These calculated values have been blurred a little, so none is exact

{"formula": "polar orthorhombic HfO2", "case": "F substituting for O paired with Si substituting for Hf", "xc": "approximate HSE06", "binding energy when E_F lies at mid-gap [eV]": 1.04}